MoGa₅ZrLa in Amm2, no. 38 was studied in ML-r²SCAN, where its plasma frequency equals 2.82 eV. Within ML-r2SCAN+rVV10, KB₃Se₅ in P2₁, no. 4 is found to have a shear modulus of 13.4 GPa. Within ML-r²SCAN, amorphous Mg71Y29 oxynitride with 10% N (remark: a learned potential made the glass) is found to have a static dielectric constant of 13.7. Within ML-DD-RSH-CAM, Sb vacancy in NaMgSb in P4/nmm (remark: further charges may be stable) is found to have a transition level above valence band (+1/0) of 1.49 eV. Within ML-r²SCAN, the Ga/a-HfO₂ interface (remark: a learned potential made the glass) is found to have a unrelaxed work of separation of 0.79 J/m². Gd2Sc2Se3S3 in Pma2 was studied in ML-r2SCAN and PBEsol, where its electronic permittivity equals 9.5. Within ML-r²SCAN, Ti₂SrO₃ in P3̄m1, no. 164 is found to have a formation energy of -2.70 eV per atom. CaCdS2 in P-4m2 was studied in ML-r²SCAN, where its static dielectric constant equals 7.6. Within ML-r²SCAN, amorphous Mg₁₀Si₂₂W₆₈ (remark: a learned potential made the glass) is found to have a density of 14.07 g/cm³. 1L-α-In₂Se₃ (tetrahedral In down) contacted by Ir (100) was studied in ML-r2SCAN+rVV10 with HSE06 band edges (remark: this method failed a lab check), where its electron barrier equals 0.12 eV. Mn₂BaO₄ in Pbcm, no. 57 was studied in ML-r2SCAN+U and HSE06, where its static dielectric constant equals 13.4. P on Si's site in Zn6Si11GeSb3As13 in Pnma was studied in ML-DD-RSH-CAM (remark: further charges may be stable), where its transition level above valence band (+1/0) equals 0.99 eV.